Surrogate-model predictions

Fm-3m Al(100) on I23 Bi12SiO20(110) by ML-estimated r²SCAN+rVV10 (remark: this method failed a lab check: work of separation) -> W_sep 1.44 J/m^2